According to ML-r²SCAN, As and Pd on each other's sites in ScPd5As (P4/mmm) (charge: 0) has an energy to exchange two nearby atoms of 2.4 eV.
According to ML-r²SCAN, monoclinic NiPd8Ag2 (C2/m) has an energy of formation of 0.0 eV/atom.